Estimates, from a fitted model

ML-estimated modulus of rigidity [gigapascals]
elemental fluorine: 3.52
ScBeFe: 55
Ti₃Si₀.₆Ge₀.₄C₂: 135
Zr₀.₉₇Ni₂Sn₂.₀₃: 46.3
TiVW: 66
Zr2Sc2Si2N: 93
cubic Co₂MnSn₀.₄Sb₀.₆ (space group Fm3̄m): 76
Cu₅Sm₆S₆: 46.1
hexagonal Hf₂CN (space group P6₃/mmc): 194
Sr₂MnO₂Fe₀.₀₅Cu₁.₄₅S₂: 40.8
LiBrO₃: 19.4
Ti₃AlCP: 114
Ti₀.₈₃W₀.₁₇C: 209
Cu₁.₉₂Bi₀.₀₈O: 10.6
Mg3Al1.98Sc0.02Ge3O12: 86
CsAgI₂: 5.5
perovskite ErGaO₃: 94
Sm₂SrFe₂O₇: 74
thallic sulfide: 10.0
Al₀.₇₆In₀.₀₄Co₆.₃₂W₀.₈₈: 99
BrK₀.₅Na₀.₅: 9.4
NiV₂F₁₂: 18.0
CsBi₂Te₂Br₃: 10.2
Gd₁.₆Sc₀.₄SrAl₂O₇: 109
cubic BaNaF₃ (space group Pm3̄m): 31.1
Al₀.₇₃₆Pt₀.₀₆₄Co₆.₃₂W₀.₈₈: 101
Ba₃SrNi₂W₂O₁₂: 72
Ti₂CSe: 108
CdPd₃C: 47.9
Ag2OsC: 54
trifluorophosphine: 3.73
SrCo₃S₃: 36.9